Estimated by a model fitted to DFT

crystal & theory & remark & interfacial work of separation [J m⁻²] \\
\hline
YbHg(100) with a HgIn(10$\bar{1}$4) overlayer & surrogate r2SCAN+rVV10 & - & 2.19 \\
SiO$_{2}$(001) (I$\bar{4}$2d) with a TlBr(100) overlayer & surrogate r2SCAN+rVV10 & - & 0.49 \\
bcc W(111) with a CoB(210) overlayer & surrogate r2SCAN+rVV10 & - & 4.69 \\
Ti$_{2}$AlC(0001) with a Sn(101) overlayer & surrogate r2SCAN+rVV10 & - & 3.33 \\
Sr$_{3}$V$_{2}$O$_{8}$(0001) with a LaB$_{6}$(111) overlayer & surrogate r2SCAN+rVV10 & this method failed a lab check: work of separation & 0.9 \\
ZrCoBi(110) with a NaI(110) overlayer & surrogate r2SCAN+rVV10 & - & 1.06 \\
Pm-3m RuAl(111) on P42/mnm SnO2(100) & surrogate r2SCAN+rVV10 & this method failed a lab check: work of separation & 2.23 \\
HfH$_{2}$(101) with a cubic TaN(100) overlayer & surrogate r2SCAN+rVV10 & - & 1.82 \\
CaTi$_{2}$O$_{4}$(021) with a ZrB$_{2}$(10$\bar{1}$1) overlayer & surrogate r2SCAN+rVV10 & - & 2.74 \\
DyH$_{2}$(111) with a Pd$_{3}$Sn(111) overlayer & surrogate r2SCAN+rVV10 & - & 2.28 \\
In(001) with a ThNi$_{2}$(0001) overlayer & surrogate r2SCAN+rVV10 & - & 2.82 \\
Pnma CaTiO3(001) on I41/a SrWO4(112) & surrogate r2SCAN+rVV10 & - & 0.67 \\